Machine-learning estimates for known or invented materials (not simulated directly).

Calculations on the (001) surface plane of CuYO$_{2}$ (space group P2$_{1}$/m, monoclinic) with ML-r2SCAN yield an E$_{vac}$ − E$_{VBM}$ of 4.95 eV.
With ML-r2SCAN+rVV10, we obtain for the (100) surface plane of BaS$_{3}$ (space group P$\bar{4}$2$_{1}$m, tetragonal) an E$_{vac}$ − E$_{VBM}$ of 5.29 eV.
With ML-r2SCAN, we obtain for the (11-20) surface of W2Si3As3S4 (space group P-6) an E$_{vac}$ − E$_{VBM}$ of 5.13 eV.
Calculations on the (100) surface plane of Pt$_{9}$In$_{2}$Ba$_{2}$Cs$_{10}$ (space group P4/mbm, tetragonal) with ML-r2SCAN yield an E$_{vac}$ − E$_{VBM}$ of 1.99 eV.